1. orthorhombic Sc$_{3}$AlGa$_{4}$ (No. 47): ML-r²SCAN dip position in the reflection spectrum 586 nm
2. orthorhombic SrNiN$_{3}$ (No. 63): ML-r²SCAN ε$_{2}$ at 0.5 eV excluding the intraband (Drude) term 12.3